Surrogate-model predictions

1. Cmcm NiB(111) on Pm-3m HfRu(111): surrogate r2SCAN+rVV10 separation work 4.3 J m-2
2. Pmmn TaNi3(001) on P42/ncm AuBr(001): surrogate r2SCAN+rVV10 (remark: this method failed a lab check: work of separation) separation work 0.91 J m-2
3. PtGe2(110) on top of HoAs(100): surrogate r2SCAN+rVV10 separation work 1.26 J m-2
4. Fm-3m LaMg3(110) on Fm-3m NbC(100): surrogate r2SCAN+rVV10 separation work 1.98 J m-2
5. Pnma Pd3B(110) on Fddd InOF(011): surrogate r2SCAN+rVV10 (remark: this method failed a lab check: work of separation) separation work 1.37 J m-2
6. Pd3P2S8(0001) on top of Ba2NF(01-12): surrogate r2SCAN+rVV10 separation work 1.16 J m-2
7. B-terminated MgB2(0001) (aluminium diboride structure)–Li(110) interface: surrogate r2SCAN+rVV10 (remark: this method has passed no lab check, and failed one on pairs that react) ideal work of separation (W_sep) 4.25 J m-2
8. BaO(110) (rock salt structure)–Be(0001) interface: surrogate r2SCAN+rVV10 (remark: this method failed a lab check: a work of adhesion's change between two substrates) ideal work of separation (W_sep) 0.68 J m-2
9. TaMoN(001) on top of Sr4As2O(101): surrogate r2SCAN+rVV10 (remark: this method failed a lab check: work of separation) separation work 0.86 J m-2
10. P6/mmm NbB2(10-11) on C2/m TaAs2(20-1): surrogate r2SCAN+rVV10 separation work 1.89 J m-2
11. YH2(110) on top of tetragonal HfO2(001): surrogate r2SCAN+rVV10 (remark: this method failed a lab check: work of separation) separation work 1.81 J m-2
12. SnF3(100) on top of hexagonal MoTe2(0001): surrogate r2SCAN+rVV10 separation work 0.16 J m-2
13. MgPd(111) on top of SrGeTeO6(11-22): surrogate r2SCAN+rVV10 (remark: this method failed a lab check: work of separation) separation work 2.25 J m-2
14. Al(110) on top of Na3AgO2(011): surrogate r2SCAN+rVV10 (remark: this method failed a lab check: work of separation) separation work 1.31 J m-2
15. Sc2O2S(0001) on top of Cs2ZrCl6(111): surrogate r2SCAN+rVV10 separation work 0.34 J m-2
16. WC(11-20) on top of BeS(100): surrogate r2SCAN+rVV10 (remark: this method failed a lab check: work of separation) separation work 2.29 J m-2
17. CuAu3(100) on top of tetragonal MoO2(001): surrogate r2SCAN+rVV10 separation work 1.58 J m-2
18. LaS(100) on top of Cs2HgO2(101): surrogate r2SCAN+rVV10 (remark: this method failed a lab check: work of separation) separation work 0.77 J m-2
19. MnS(100) on top of Cs2SnCl6(100): surrogate r2SCAN+rVV10 separation work 0.23 J m-2
20. Ti(10-10) on top of InSbS3(001): surrogate r2SCAN+rVV10 (remark: this method failed a lab check: work of separation) separation work 3.58 J m-2
21. hexagonal NbN(10-11) on top of TiAl3(101): surrogate r2SCAN+rVV10 separation work 3.14 J m-2
22. ZrRu(100) on top of ZnSnAs2(110): surrogate r2SCAN+rVV10 (remark: this method failed a lab check: work of separation) separation work 3.09 J m-2
23. P-3m1 Mg3Sb2(10-11) on P-3m1 CaMg2Bi2(0001): surrogate r2SCAN+rVV10 separation work 0.93 J m-2
24. MgAu(110) on top of Hf5Si3(10-11): surrogate r2SCAN+rVV10 separation work 2.34 J m-2
25. TbHg(111) on top of RuP2(010): surrogate r2SCAN+rVV10 (remark: this method failed a lab check: work of separation) separation work 2.79 J m-2
26. P63/mmc Al5C3N(0001) on Pnnm CaBr2(010): surrogate r2SCAN+rVV10 separation work 0.23 J m-2
27. BiO2(100) on top of CaNb2O6(100): surrogate r2SCAN+rVV10 separation work 2.11 J m-2
28. InAs(100) on top of AgCl(100): surrogate r2SCAN+rVV10 separation work 0.8 J m-2
29. VIr3(111) on top of Sb2TeSe2(0001): surrogate r2SCAN+rVV10 (remark: this method failed a lab check: work of separation) separation work 1.5 J m-2
30. Im-3m Li(110) on Fm-3m Pt(100): surrogate r2SCAN+rVV10 separation work 4.2 J m-2
31. NbSi2(10-10) on top of HoTl(111): surrogate r2SCAN+rVV10 separation work 2.72 J m-2
32. R-3m BaNiF6(10-10) on P21/c HfO2(10-1): surrogate r2SCAN+rVV10 separation work 1.01 J m-2